Formula; Space group; Case; Method; Remark; Formation energy in the 0 charge state with the Fermi level at the valence band maximum [eV]
Si6Ge5; R-3c; V_Si, optimal growth conditions for forming the defect; ML-r2SCAN with HSE06 band edges; further charges may be stable; 2.68
LaOF; R-3m; N on O's site, in the growth that favours it most; ML-r2SCAN with HSE06 band edges; further charges may be stable; 1.91
CaTiSiO5; C2/c; Li on Ca's site, in the growth that favours it most; ML-r2SCAN with HSE06 band edges; further charges may be stable; 1.96
La2Hf2O7; C2/m; Si on Hf's site, in the growth that favours it most; ML-r2SCAN with HSE06 band edges; further charges may be stable; 0.86
PtTiGe; F-43m; Se_Ge, optimal growth conditions for forming the defect; ML-r2SCAN with HSE06 band edges; further charges may be stable; 1.97
CaSr2Si2O7; P-42_1m; O_i, optimal growth conditions for forming the defect; ML-r2SCAN with HSE06 band edges; further charges may be stable; 2.22
CoMg2S3; Cc; V_S, optimal growth conditions for forming the defect; ML-r2SCAN with HSE06 band edges; further charges may be stable; 2.66
Ba2P2S6 (barium hexathiohypodiphosphate); P2_1/c; Cl_S, optimal growth conditions for forming the defect; ML-r2SCAN+rVV10 with HSE06 band edges; further charges may be stable; 1.53
Hf2CN4; P-3m1; H_i, optimal growth conditions for forming the defect; ML-r2SCAN with HSE06 band edges; further charges may be stable; 2.52
BaMg3Cd3SiO9; P1; interstitial O, in the growth that favours it most; ML-r2SCAN with HSE06 band edges; further charges may be stable; 2.19
TiGeO4; Cmmm; C on O's site, in the growth that favours it most; ML-r2SCAN with HSE06 band edges; further charges may be stable; 4.78
SrGa2O4; P21/c; Br on O's site, in the growth that favours it most; ML-r2SCAN with HSE06 band edges; further charges may be stable; 2.97
SnGe7Te8; R3m; Sb_Ge, optimal growth conditions for forming the defect; ML-r2SCAN+rVV10 with HSE06 band edges; further charges may be stable; 0.79
CaSe (calcium selenide); P3_221; Se_i, optimal growth conditions for forming the defect; ML-r2SCAN+rVV10 with HSE06 band edges; further charges may be stable; 1.71
GaAl3N4; Pm; N on Al's site, in the growth that favours it most; ML-r2SCAN with HSE06 band edges; further charges may be stable; 8.72
AgCuZnHfSe4; I-4; Cu vacancy, in the growth that favours it most; ML-r2SCAN+rVV10 with HSE06 band edges; further charges may be stable; 0.88
Al2SbAs; P-4m2; O_As, optimal growth conditions for forming the defect; ML-r2SCAN+rVV10 with HSE06 band edges; further charges may be stable; 3.08
Al3InAs4; P-43m; Mg_Al, optimal growth conditions for forming the defect; ML-r2SCAN with HSE06 band edges; further charges may be stable; 1.17
NbTaSr4N6; C2/c; O_N, optimal growth conditions for forming the defect; ML-r2SCAN with HSE06 band edges; further charges may be stable; 0.76
ZnGeAsP; Cc; Li on Zn's site, in the growth that favours it most; ML-r2SCAN with HSE06 band edges; further charges may be stable; 1.04
Ag2CdSiTe4; I-42m; Te on Si's site, in the growth that favours it most; ML-r2SCAN+rVV10 with HSE06 band edges; further charges may be stable; 1.33
BeO (beryllium oxide); P6_3/mmc; V_Be, optimal growth conditions for forming the defect; ML-r2SCAN+rVV10 with HSE06 band edges; further charges may be stable; 4.43
Cd4OSe3; Pmn21; Cd vacancy, in the growth that favours it most; ML-r2SCAN with HSE06 band edges; further charges may be stable; 2.85
MgCdSn2P4; I-4; O on P's site, in the growth that favours it most; ML-r2SCAN with HSE06 band edges; further charges may be stable; 2.92